Estimates, from a fitted model

# ML-estimated band gap [electronvolts]; ML-estimated shear modulus [GPa]
LiYS2 3.60 30.9
LiAgS 1.82 22.4
Y0.9Ga0.1H0.2O1.4 5.09 67
LiGdTe2 1.74 20.2
Ba0.99Pb0.01Br2 6.25 12.5
O5Te2Ti2Y2 0.61 34.9
DyCu4B2.97Ga0.03O10 2.54 47.0
CsBa2ScSe4O14 4.81 22.1
Co1.92Mn0.08HgC8O8 3.52 11.5
K2Mg3Ge2S8 (#5) 3.35 15.9
BP0.5Sb0.5 1.73 117
Cs2HgGe3Se8 2.17 10.0
LiH2I3O9 4.15 17.1
Re0.09W0.91O3 2.46 74
Rb2CaS2(H2O)2 4.27 10.3
Ca3Sc2O5Cl2 5.54 45.9
Ba3Nb2(SO4)4 3.74 23.0
Nd0.02Eu1.98O3 4.34 57
Ti0.85Te0.15Se2 0.16 23.3
CsAs3S5 (#14) 2.28 9.8
Lu0.48Yb0.52VO4 3.64 56
Rb2SeBr4I2 1.70 6.8
Tb2N2.89O0.059 (#220) 1.54 77
Lu0.85Nd0.15VO4 3.67 52